Estimated by a model fitted to DFT

Formula	Method	Remark	Interfacial work of separation [J/m^2]
film of aluminum diboride (0001) on RuAl2(001)	ML-r2SCAN+rVV10	this method failed a lab check: work of separation	3.14
film of magnesium diboride (10-10) on tantalum hemicarbide (01-11)	ML-r2SCAN+rVV10	-	5.3
lithium(110)–W-terminated ditungsten boride (001) (CuAl2 structure) interface	ML-r2SCAN+rVV10	this method has passed no lab check, and failed one on pairs that react	2.5
film of protactinium(110) on TaNi3(001)	ML-r2SCAN+rVV10	-	4.47